These calculated values have been blurred a little, so none is exact.

Modelling the Sb-F pair (Sb_Ge–F_i) in diamond-cubic germanium with approximate HSE06, one finds that the binding energy (positive if they attract) (between neutral defects) is about 1.4 eV.
For the Ta-H pair (Ta_Hf–H_i) in HfZrO4 (HZO) (Pc, No. 7, modeled as an ordered alloy), the binding energy (positive if they attract) (between neutral defects) expected from approximate HSE06 is about 2.2 eV.
[approximate HSE06] The binding energy (positive if they attract) (between neutral defects) for the In-S pair (In_Ge–S_Ge) in diamond-cubic germanium (Fd-3m, No. 227) is about 1.36 eV.
[approximate HSE06] The binding energy (positive if they attract) (between neutral defects) for the S-Te pair (S_Si–Te_Si) in diamond cubic silicon is about 2.71 eV.
At the approximate HSE06 level, the binding energy (positive if they attract) (between neutral defects) for Te on Si's site next to interstitial Si in diamond cubic Si (Fd-3m) (remark: the host may rearrange around Te_Si–Si_i(0)) is about 2.4 eV.
We consider the P-P pair (P_Si–P_Si) in β-silicon nitride, for which the approximate HSE06 binding energy (positive if they attract) (between neutral defects) is about 3.2 eV.
Our approximate HSE06 estimate of the binding energy (positive if they attract) (between neutral defects) for O on As's site next to Te on As's site in zinc-blende GaAs (F-43m) (remark: the host may rearrange around O_As–Te_As(0)) is about 0.8 eV.
Result for the Ga-Ge pair (Ga_Al–Ge_Al) in w-aluminum nitride, approximate HSE06 level, binding energy (positive if they attract) (between neutral defects): 0.2 eV.
Within the approximate HSE06 approximation, the binding energy (positive if they attract) (between neutral defects) for the Y-Y pair (Y_Zr–Y_Zr) in zircon (ZrSiO4) takes the value 0.5 eV.
